Approximate values from a learned model for known or invented materials (not calculations):

When AgNi2PS4 (space group P-42m) (at 300 K) is calculated with ML-r2SCAN, the percentage of lattice thermal conductivity from wave-like tunnelling is 10.6.
When CaV4O8 (space group R-3m) is calculated with ML-r2SCAN, the modulus of elasticity in tension is 128 GPa.